Estimated by a model fitted to DFT

α-beryllium oxide, Ti–Ge complex (Ti_Be–Ge_Be)
functional: surrogate HSE06
binding energy Eb for Ge_Be^× + Ti_Be^• -> (Ge_Be–Ti_Be)^• (positive means attraction): 0.65 eV

zincblende gallium phosphide, N diffusing interstitially, -1 charge state
functional: ML-r2SCAN
migration barrier: 1.5 eV

rhombohedral lanthanum aluminate [R-3c], C–N complex (C_i–N_O)
functional: ML-predicted HSE06
remark: shallow levels aren't counted
E(0/1-) - E_VBM: 3.48 eV

alpha-quartz SiO2 [P3221], Y on Si's site next to interstitial K
functional: surrogate HSE06
binding energy Eb for Y_Si′ + K_i′ -> (Y_Si–K_i)′′ (positive means attraction): -0.03 eV

4H-silicon carbide, W–S complex (W_Si–S_C)
functional: estimated HSE06
remark: shallow levels aren't counted
E_CBM - E(3+/2+): 2.6 eV

zincblende indium phosphide [F-43m], Se–As complex (Se_P–As_In)
functional: surrogate HSE06
remark: shallow levels aren't counted
E(2+/1+) - E_VBM: 0.02 eV

hexagonal La2O3 [P-3m1], Hf on La's site next to Sn on La's site
functional: surrogate HSE06
binding energy Eb for Hf_La′ + Sn_La′′′ -> (Hf_La–Sn_La)′′′′ (positive means attraction): 0.38 eV

diamond cubic silicon [Fd-3m], Cu–Ti complex (Cu_i–Ti_Si)
functional: ML-estimated HSE06
remark: shallow levels aren't counted
E_CBM - E(1+/0): 0.13 eV

rutile tin dioxide [P4_2/mnm], vacancy–C complex (Vac_O–C_Sn)
functional: estimated HSE06
binding energy Eb for EF at the CBM (positive means attraction): 1.18 eV

monoclinic HfZrO4 (HZO) [Pc], W–Fe complex (W_Hf–Fe_Zr), modeled as an ordered alloy
functional: estimated HSE06
binding energy Eb for Fe_Zr′′ + W_Hf^× -> (Fe_Zr–W_Hf)′′ (positive means attraction): 0.14 eV

monoclinic hafnium oxide [P2_1/c], Ca–Be complex (Ca_Hf–Be_Hf)
functional: ML-estimated HSE06
binding energy Eb for neutral pair from neutral constituents (positive means attraction): 1.64 eV

bixbyite scandium oxide, Cu diffusing interstitially, +1 charge state
functional: ML-estimated HSE06
migration barrier: 0.72 eV